{"formula": "iron-cobalt-boron-carbon glass (49 at.% Fe, 31 at.% Co, 14 at.% B and 6 at.% C)", "xc": "ML-r2SCAN", "remark": "a learned potential made the glass; the modulus is about 15% above a fully relaxed glass's", "modulus of elasticity in tension [GPa]": 173}
{"formula": "amorphous Al33.2Ba15.6O22.5N28.6", "xc": "ML-r²SCAN+rVV10", "remark": "a learned potential made the glass", "modulus of elasticity in tension [GPa]": 96}
{"formula": "lead-iron-germanium-antimony glass (42 at.% Pb, 34 at.% Fe, 19 at.% Ge and 5 at.% Sb)", "xc": "ML-r²SCAN+rVV10", "remark": "a learned potential made the glass", "modulus of elasticity in tension [GPa]": 42.3}
{"formula": "amorphous W74Hf26 oxynitride with 40% N", "xc": "ML-r²SCAN+rVV10", "remark": "a learned potential made the glass", "modulus of elasticity in tension [GPa]": 104}
{"formula": "iron-cobalt-tantalum-carbon glass (71 at.% Fe, 8 at.% Co, 7 at.% Ta and 14 at.% C)", "xc": "ML-r2SCAN", "remark": "a learned potential made the glass; the modulus is about 15% above a fully relaxed glass's", "modulus of elasticity in tension [GPa]": 162}
{"formula": "amorphous Hf83Zn10Ga7 oxide", "xc": "ML-r²SCAN+rVV10", "remark": "a learned potential made the glass", "modulus of elasticity in tension [GPa]": 144}
{"formula": "amorphous Al-Si-Ca-O (cation ratio Al:Si:Ca = 53:37:10)", "xc": "ML-r²SCAN+rVV10", "remark": "a learned potential made the glass", "modulus of elasticity in tension [GPa]": 96}
{"formula": "amorphous Ti-Ge-W-Zr-O (cation ratio Ti:Ge:W:Zr = 56:15:15:14)", "xc": "ML-r²SCAN+rVV10", "remark": "a learned potential made the glass", "modulus of elasticity in tension [GPa]": 91}
{"formula": "iron-tantalum-cobalt-boron glass (49 at.% Fe, 22 at.% Ta, 20 at.% Co and 9 at.% B)", "xc": "ML-r2SCAN", "remark": "a learned potential made the glass; the modulus is about 15% above a fully relaxed glass's", "modulus of elasticity in tension [GPa]": 161}
{"formula": "amorphous tin-germanium-arsenic-tellurium (5 at.% Sn, 22 at.% Ge, 12 at.% As and 61 at.% Te)", "xc": "ML-r²SCAN+rVV10", "remark": "a learned potential made the glass", "modulus of elasticity in tension [GPa]": 22.0}
{"formula": "iron-cobalt-hafnium-boron glass (65 at.% Fe, 24 at.% Co, 6 at.% Hf and 5 at.% B)", "xc": "ML-r2SCAN", "remark": "a learned potential made the glass; the modulus is about 15% above a fully relaxed glass's", "modulus of elasticity in tension [GPa]": 149}
{"formula": "amorphous Al-Zr-B-La-O (cation ratio Al:Zr:B:La = 35:31:22:12)", "xc": "ML-r²SCAN+rVV10", "remark": "a learned potential made the glass", "modulus of elasticity in tension [GPa]": 110}